# Machine-learning estimates for known or invented materials (not calculations)

We ran ML-r²SCAN+rVV10 on the Pm-3m SrTiO3 (110)/Cmcm NbB (010) interface, fit 4 (remark: this method failed a lab check) and found that its separation work is 2.46 J/m².